crystal & space group & functional & remark & result \\
\hline
amorphous B40C43Si17 at 2.112 g/cm³ & - & ML-r2SCAN+rVV10 & a learned potential made the glass; the potential biases the coordination & average number of nearest neighbors per atom 3.7 \\
KLaTi₂RuO₈ & P4mm & ML-r2SCAN meta-GGA & - & μ_0M_s 0.003 T \\